All results below come from a machine-learned surrogate that estimates what the named method would give; none is a calculation or measurement. Some random noise has been added.

As for a dopant-vacancy complex of composition PV in diamond-cubic germanium with one Cr atom in an interstitial position attached, the incremental binding energy (separate cluster and interstitial minus the combined complex, all neutral) with ML-estimated HSE06 comes out at 3.4 eV.
The ML-estimated HSE06 prediction for the binding energy (positive if they attract) (between neutral defects) of a pair made of substitutional aluminum and a lithium interstitial defect in diamond-cubic Ge is 1.3 eV.
Using ML-estimated HSE06, we find that the interstitial-to-cluster binding energy for the Ru interstitial attached to a vacancy whose nearest neighbours include three B in α-germanium (remark: all defects neutral) is about 3.9 eV.
We consider the complex formed when interstitial Al joins a vacancy whose nearest neighbours include three P in diamond cubic Si (Fd-3m), for which the ML-estimated HSE06 interstitial binding energy (relative to the existing neutral cluster and a distant neutral interstitial, positive if bound) is 4.7 eV.
In the case of a substitutional selenium impurity complexed with a substitutional carbon impurity in diamond-cubic Ge, the binding energy Eb for neutral defects (energy cost of separating the pair) from ML-estimated HSE06 is 0.7 eV.
The ML-estimated HSE06 functional places the binding energy (positive if they attract) (between neutral defects) for the complex formed by an interstitial gold atom and an interstitial nickel atom in zinc blende Si0.5Ge0.5 (alloy with ordered site occupancy) at about 1.4 eV.
For the total complex binding energy (summed formation energies of the neutral constituents minus that of the neutral cluster) of the SbMg3V complex in diamond-cubic Ge, ML-estimated HSE06 yields about 5.05 eV.
Density functional theory with ML-estimated HSE06 puts the binding energy (positive if they attract) (between neutral defects) for F(Ge)–Mn(i) in zinc-blende Si0.5Ge0.5 (F-43m, an ordered alloy) at 2.42 eV.
Question: For Co on Si's site next to S on Ge's site in zinc-blende SiGe (F-43m, an ordered alloy), what is the binding energy E_b for neutral defects (energy released on pairing) in ML-estimated HSE06? Answer: 2.37 eV.
Within ML-estimated HSE06, the association energy (neutral defects, positive means attraction) for Cl on Ge's site next to Se on Ge's site in diamond-cubic Ge (Fd-3m) comes to 1.71 eV.
For a vacant site bordered by one Sb and three P in substitutional positions in germanium, the total association energy (energy released when the vacancy and all dopants come together, all species neutral) at the ML-estimated HSE06 level of theory is 6.0 eV.
Next is the NSb3V complex in diamond cubic silicon, where ML-estimated HSE06 puts the cluster binding energy (isolated neutral vacancy and dopants minus the neutral cluster) at 6.93 eV.
In the case of the Co_i defect trapped by a vacant site bordered by four Bi in substitutional positions in Si (silicon) (remark: all defects neutral), the binding energy of the added interstitial from ML-estimated HSE06 is 0.94 eV.
Note on the (Fe<sub>Si</sub> + Nb<sub>i</sub>) complex in diamond cubic silicon (Fd-3m, No. 227): E<sub>bind</sub> (neutral pair from neutral constituents, energy released on pairing) with ML-estimated HSE06 is about 2.2 eV.
Based on ML-estimated HSE06, the complex binding energy (isolated defects minus complex) for neutral pair from neutral constituents for the carbon-silver pair (Cᵢ–Agᵢ) in silicon-I is estimated at 1.4 eV.
For the platinum-zinc pair (Ptᵢ–Znᵢ) in Si, ML-estimated HSE06 gives the pair binding energy (positive if bound) for neutral pair from neutral constituents as 0.86 eV.
Modelling an extra Nb atom between lattice sites trapped by a vacancy whose nearest neighbours include four Ga in diamond-cubic germanium (Fd-3m) (remark: all defects neutral) with ML-estimated HSE06, one finds that the stepwise interstitial binding energy is 2.40 eV.
